* OsO₂ deposited on H-terminated diamond(111): ML-r2SCAN with HSE06 band edges (remark: this method failed a lab check) electron injection barrier 4.84 eV